Within ML-DFT (r2SCAN), amorphous Sb81La19 oxynitride with 9% N (remark: a learned potential made the glass) is found to have a formation energy of -1.90 eV atom⁻¹.

Within ML-DFT (r2SCAN), a-(SiO2)0.63(Y2O3)0.233(Al2O3)0.082(Sc2O3)0.055 (remark: a learned potential made the glass) is found to have a formation energy of -3.31 eV atom⁻¹.

a-Ga9Al8Ge22Se61 (at.%) was studied in ML-r2SCAN+D3 (remark: a learned potential made the glass), where its formation energy equals -0.40 eV atom⁻¹.

Within ML-r2SCAN+D3, a-Ge15As32Sb11Te33Se9 (at.%) (remark: a learned potential made the glass) is found to have a formation energy of 0.06 eV atom⁻¹.